Formula  Symmetry  Case  Method  Change of the net moment by a vacancy [μB]
perovskite VGdO3  -  neutral oxygen monovacancy  ML-r²SCAN  -0.029
Al2GeSe  No. 141  neutral selenium monovacancy  ML-r2SCAN+rVV10  0.002